Output of a DFT surrogate for materials that may not exist:

We ran ML-DFT-r2SCAN on Pt3Co3S8 (No. 166) and found that its current spin polarisation P is 28 %.
We ran ML-DFT-r2SCAN on VY5In2 (Cmcm) and found that its current spin polarisation P is -3 %.
We ran ML-r2SCAN+rVV10 on PdIrSe4 (No. 10) and found that its current spin polarisation P is 17 %.
When V6OAs (No. 200) is calculated with ML-DFT-r2SCAN, the current spin polarisation P is -9 %.
When Hf2VIr (P4/mmm) is calculated with ML-DFT-r2SCAN, the current spin polarisation P is -15 %.
We ran ML-DFT-r2SCAN on CeRuOS2 (C2/m) and found that its current spin polarisation P is 16 %.
When Nb2IrPd (No. 123) is calculated with ML-DFT-r2SCAN, the current spin polarisation P is 0 %.
We ran ML-DFT-r2SCAN on Y5Zr2GaCo6 (No. 12) and found that its current spin polarisation P is 20 %.
We ran ML-r2SCAN+rVV10 on Eu5Sn2As6 (No. 55) and found that its current spin polarisation P is 5 %.
We ran ML-DFT-r2SCAN on VMn8Cu2 (No. 12) and found that its current spin polarisation P is 22 %.
When Ni2GeTe5 (No. 6) is calculated with ML-DFT-r2SCAN, the current spin polarisation P is 17 %.
We ran ML-DFT-r2SCAN on Ce2TiV2Ag2S9 (No. 12) and found that its current spin polarisation P is 97 %.
We ran ML-DFT-r2SCAN on Cr7Ga8Te8S6 (No. 47) and found that its current spin polarisation P is 0 %.
When Sr4PuMg6Pt (Pnma) is calculated with ML-DFT-r2SCAN, the current spin polarisation P is -9 %.
When Co4VPt3 (No. 71) is calculated with ML-DFT-r2SCAN, the current spin polarisation P is 13 %.
We ran ML-DFT-r2SCAN on NiAu3 (No. 139) and found that its current spin polarisation P is 34 %.
We ran ML-DFT-r2SCAN on LaFe4Bi2 (No. 136) and found that its current spin polarisation P is 35 %.
We ran ML-DFT-r2SCAN on W13Mn3 (Amm2) and found that its current spin polarisation P is -17 %.
When In6Os2O (No. 14) is calculated with ML-DFT-r2SCAN, the current spin polarisation P is 8 %.
We ran ML-r2SCAN+rVV10 on Rb6Sc3U3Sb3Te13 (Amm2) and found that its current spin polarisation P is 31 %.
We ran ML-DFT-r2SCAN on Ti5CrFe15Co3Rh16 (No. 44) and found that its current spin polarisation P is 42 %.
When Fe8Ge2Si3 (No. 59) is calculated with ML-DFT-r2SCAN, the current spin polarisation P is 51 %.
When YbMg3Fe4O12 (Im-3) is calculated with ML-r2SCAN+U, the current spin polarisation P is 100 %.
We ran ML-r2SCAN+rVV10 on Rb2Ag2PuS6 (C2/m) and found that its current spin polarisation P is 86 %.